sodium superoxide (NaO2) (R-3m, rhombohedral) | ML-DFT (LDA) | shear modulus μ: 18.0 GPa
Ti6Ni2Pd3Au (C2/m) | ML-DFT (r2SCAN) | B0: 159 GPa
TlBS3 (P21/c, monoclinic) | ML-HSE06 with spin-orbit coupling where it matters, averaged at 300 K, over all directions | direction-averaged hole mass from HSE06: 1.33 mₑ
AlMnHgCuTe4 (Pc, monoclinic), H_{i} defect | an ML model of the study of a defect (r2SCAN, against HSE06's band edges) (remark: further charges may be stable) | ΔHf of the defect at EF = E_VBM + Eg/2 in its most favorable growth limit: 1.57 eV
amorphous 29.9Y2O3·61ZnO·9.1HfO2 | ML-r2SCAN+rVV10 (remark: a learned potential made the glass) | Young modulus: 104 GPa
Ir21Ag19Ca2 (P63/mcm, hexagonal) | ML-DFT (r2SCAN) | B0: 173 GPa
body-centered cubic V(100)/rhombohedral InSe(0001), lattice match 2 | ML-r2SCAN+rVV10 with HSE06 band edges (remark: this method failed a lab check) | Schottky barrier Φn: 0.72 eV
ZnCr31 (Fm-3m, cubic) | ML-DFT (r2SCAN) | estimated energy band gap: 0.00 eV
amorphous Zn71Se14Sb8Si7 oxide | ML-r2SCAN+rVV10 (remark: a learned potential made the glass) | formation energy relative to the pure elements: -1.72 eV per atom
LiTa2As6 (P42/nmc), (211) surface | ML-DFT (r2SCAN) | workfunction: 4.64 eV
a-Zn0.85Mg0.15O0.804N0.131 | ML-r2SCAN+rVV10 (remark: a learned potential made the glass) | formation energy relative to the pure elements: -1.52 eV per atom
AgZnMgBSe3S (Cc, monoclinic), Sr_{Ag} defect | ML-r2SCAN with HSE06 band edges (remark: further charges may be stable) | (0/+) CTL above the VBM: 2.54 eV
MgNiGe3 (Fm-3) | ML-r2SCAN+rVV10 | shear modulus μ: 34.7 GPa
ZrRu2 on GaAs(001) | ML-DFT (r2SCAN) | energy per unit interface area: 0.38 J/m²
Lu4ZnSn6GeS6 (P1) | ML-DFT (r2SCAN) | shear modulus μ: 29.9 GPa
Pd2MnF8 (P21/c, monoclinic) | ML-r2SCAN+U and HSE06 | total (electronic + ionic) dielectric constant: 6.07
cubic Fe4N(110)/orthorhombic MgTe2O5(010) | ML-r2SCAN+rVV10 with HSE06 band edges (remark: this method failed a lab check) | Schottky barrier Φn: 1.88 eV
Be2Mn3Ta4B6 (P-1, triclinic) | ML-DFT (r2SCAN) | ωp: 2.39 eV
germanium(II) oxide (GeO) (R-3m, rhombohedral) | ML-r2SCAN+rVV10 | estimated energy band gap: 0.66 eV
Ga2AsP(110) covered by PtIn2 | ML-r2SCAN with HSE06 band edges (remark: this method failed a lab check) | Schottky barrier Φn: 1.24 eV
amorphous Zn60W27Ge13 oxide | ML-r2SCAN with HSE06's shift (remark: a learned potential made the glass; this method failed a lab check) | estimated Tauc gap energy ET: 4.02 eV
SiGe(100) covered by PtSn4 | ML-DFT (r2SCAN) | energy per unit interface area: 0.67 J/m²
MgTiN2 (I41/amd) | ML-DFT (r2SCAN) | estimated energy band gap: 0.20 eV
Zn0.25Cd0.75Se/InP heterostructure grown on InP(001) | ML-HSE06+SOC (remark: this method failed a lab check) | valence band step from the second layer to the first layer: -0.29 eV